These calculated values have been blurred a little, so none is exact.

Approximate r2SCAN (VASP, relaxed) energy of segregation from the bulk for the P dopant occupying Si site 1 in layer 2 of an amorphous Ti0.50(Si,Ge)0.50 contact to Si0.5Ge0.5 (2 Ge and 2 Si nearest neighbors, sample 14): about -0.80 eV.
The table lists the approximate PBE0 (0/2−) CTL above the VBM for Si on Ge's site next to a vacancy of Ge in rutile GeO2 (P42/mnm) (remark: the host may rearrange around Si_Ge–v_Ge(0); Si_Ge–v_Ge can rearrange into a lower defect) as 1.60 eV.
System: monolayer CdPSe3 stacked on monolayer BiTeBr (remark: this method failed a lab check: barrier for holes); functional: approximate r2SCAN+rVV10 with HSE06 band edges; Ev(bottom layer) - Ev(top layer): -0.45 eV.
Approximate PBE0 (4−/6−) CTL above the VBM for the titanium–oxygen complex (Ti_Hf–O_i) in ferroelectric orthorhombic hafnium dioxide (remark: Ti_Hf–O_i(-6) may not be converged): 6.64 eV.
Our approximate r2SCAN+rVV10 with HSE06 band edges estimate of the Ec(film) - Ec(substrate) for Pm-3m LaAlO3(100) on I4/mmm SrO2(001) is about -0.19 eV.
Estimated binding energy of the complex (energy released on pairing) for neutral pair from neutral constituents for Al on B's site next to a vacancy of N in h-BN (P63/mmc) (approximate HSE): about 2.8 eV.
For reference, the approximate r²SCAN segregation energy at the most favorable site for Ge in W at 400 K is -1.71 eV.
The approximate HSE value of the metastable (2+/+) CTL above the VBM for Sn on Ga's site next to a vacancy of O in InGaZnO4 (P2/m, an ordered alloy) is 1.2 eV.
What does approximate HSE give for the binding energy of the complex (energy released on pairing) for neutral pair from neutral constituents of the tin–strontium complex (Sn_Hf–Sr_Hf) in monoclinic hafnium dioxide (No. 14) (remark: the host may rearrange around Sn_Hf–Sr_Hf(0); the host may rearrange around Sr_Hf(0))? about 0.7 eV.
